Calculated results with some random noise added

At the approximate HSE06 level, C on O's site next to La on Hf's site in monoclinic HfO2 shows a binding energy (attraction positive) for C_O(-2) + La_Hf(-1) → C_O–La_Hf(-3) of -0.54 eV.